Q: What does ML-PBEsol give for BeCoB (111) [Fmmm, #69]?
A: The work function φ is 4.55 eV.

Task: estimate the ML-r2SCAN result for HgGa<sub>2</sub>O<sub>4</sub> [C2/m, #12].
Answer: estimated VBM–CBM gap 1.91 eV